Learned estimates of DFT results for known or invented materials

crystal	space group	theory	remark	result
tetragonal GeKNb$_{4}$O$_{8}$Sr	No. 123	ML-r2SCAN	-	modulus of elasticity in shear 97 GPa
cubic La$_{12}$Ru$_{6}$Sb	No. 204	ML-r2SCAN	-	ΔE$_{f}$ -0.34 eV/atom
amorphous Ge81Si19 oxynitride with 50% N	-	ML-r2SCAN+rVV10	a learned potential made the glass	energy of formation -1.13 eV/atom
P63/mmc Al5C3N(0001) on P-31m BaSb2O6(11-20)	-	ML-r2SCAN+rVV10 with HSE06 band edges	-	VBO (film − the substrate) 3.06 eV